ML-r²SCAN gives CaCuIn (space group P-62m) a vibrational free energy at 200 K of -8.5 meV per atom. ML-r²SCAN+U+rVV10 predicts that NiCr2F12 (space group P-1, triclinic) has a vibrational free energy at 200 K of 49.9 meV per atom. ML-r²SCAN+rVV10 gives TiTe2 (space group Pmm2, orthorhombic) a vibrational free energy at 200 K of -6.0 meV per atom. ML-r²SCAN+rVV10 gives PdSeO (space group P21/m) a vibrational free energy at 200 K of 28.7 meV per atom. ML-r²SCAN gives K2Ni3Se4 (space group Fddd, orthorhombic) a vibrational free energy at 200 K of 1.0 meV per atom. ML-r²SCAN+rVV10 predicts that NaGa2AsSe6 (space group C2/c) has a vibrational free energy at 200 K of -4.6 meV per atom. ML-r²SCAN gives Ta2O3 (space group R-3, rhombohedral) a vibrational free energy at 200 K of 55.0 meV per atom. ML-r²SCAN gives YLu(AsO4)2 (space group I-4m2, tetragonal) a vibrational free energy at 200 K of 62.4 meV per atom. ML-r²SCAN predicts that NaPaOS2 (space group Cmcm, orthorhombic) has a vibrational free energy at 200 K of 17.2 meV per atom. ML-r²SCAN predicts that Sr6TbSc(BO3)6 (space group R-3, rhombohedral) has a vibrational free energy at 200 K of 75.4 meV per atom. ML-r²SCAN gives MnAl9GaTc4Ni5 (space group Pm, monoclinic) a vibrational free energy at 200 K of 31.2 meV per atom. ML-r²SCAN+rVV10 gives Cd2InGa7Sb2S10 (space group R3, rhombohedral) a vibrational free energy at 200 K of 10.5 meV per atom.